Read every value below as a machine-learned estimate of what the stated method would give, not as a calculation or measurement. Some random noise has been added.

We report the surrogate HSE06 binding energy (drop in energy from two distant neutral defects to one neutral pair) for interstitial Cr directly beside Hf at an interstitial site in Ge as 1.5 eV.
Q: What is the surrogate r2SCAN solute segregation energy (energy with the dopant at its preferred interface site less that with it in the semiconductor) for an interstitial Ru atom sitting between the NbAl3 film and the Si(001) surface (remark: an idealized interface)? A: about -2.48 eV.
Estimated relaxed separation work (lower of the values for leaving the impurity on the film or on the substrate) for W(110) bonded to Nb2C(0001) (anti-CdI2 structure) with O at 0.75 monolayer coverage in between (remark: this method has passed no lab check, and failed one on pairs that react) (surrogate r2SCAN+rVV10): 2.1 J/m2.
In the surrogate r2SCAN description of an interface holding N at 6.5 atoms per nm² between W(110) and B-ended CuAl2-type Mo2B(001) (remark: not checked against measurements), the work of separation (relaxed separated slabs minus the joined interface, per unit area, with the impurity on its preferred side) is 3.0 J/m².
The value we adopt for the surrogate HSE06 neutral-pair binding energy of a single Ag interstitial adjacent to an interstitial Cu atom in 4H-SiC is about 1.94 eV.
The surrogate HSE06 functional places the pair stabilization energy (energy saved by combining two neutral defects into a neutral complex) for one Mg atom in place of a host Zn atom and an extra Pd atom between lattice sites on neighbouring sites in ZnO (P63mc) at 0.8 eV.
For reference, the surrogate r2SCAN segregation energy (final minus initial energy as the dopant leaves the semiconductor interior for the best interface site) for interstitial Nb at the V3Pd/Si(111) interface (remark: an idealized interface) is -3.1 eV.
